Estimates from a network trained on simulations for possibly hypothetical materials (not simulated directly).

With ML-DD-RSH-CAM, we obtain for F vacancy in LiTl2ScF6 (Fm-3m) (remark: further charges may be stable) an ε(0/-1) − E_v of 6.04 eV.
Calculations on P42/nmc HgI2(001) on R3m CsGeI3(11-20) with ML-r2SCAN+rVV10 with HSE06 band edges yield a valence band lineup (HgI2 measured from CsGeI3) of -1.11 eV.
With ML-DFT-r2SCAN, we obtain for InF3 (indium fluoride) (R-3c, No. 167) an ε_s of 5.90.
Calculations on LiZn2GaS4 (I-42m, No. 121) with ML-r2SCANh yield an electronic part of the relative permittivity (ε_el) of 4.82.
With ML-DFT-r2SCAN, we obtain for the Zr4VMo3(321) surface (I4/mcm, No. 140) a vacuum work function of 3.64 eV.
Calculations on Ge2MgSiSe3S (Cm, No. 8) with ML-GW (G₀W₀@r2SCAN) yield a predicted energy band gap of 1.51 eV.
Calculations on amorphous Si0.6Ti0.4O2 on Si with ML-r2SCAN with hybrid band edges (remark: a learned potential made the glass; this method failed a lab check) yield a conduction band lineup (Si0.6Ti0.4O2 measured from Si) of 1.09 eV.
Calculations on Pt3H (R-3m, No. 166) with ML-DFT-r2SCAN yield a predicted energy band gap of 0.00 eV.
With ML-DFT-r2SCAN, we obtain for Zr2TaScC4 (R-3m, No. 166) an E_f of -0.89 eV atom⁻¹.
Calculations on melt-quenched amorphous La0.54Si0.46O1.44N0.2 with an ML model of a learned potential yield a ρ of 4.87 g/cm3.
With ML-DFT-r2SCAN, we obtain for the (121) surface of SrCo (Pnma) a specific surface energy of 0.58 J/m2.
Calculations on the (001) surface of Ti2CoB6 (Pmma) with ML-DFT-r2SCAN yield a vacuum work function of 5.15 eV.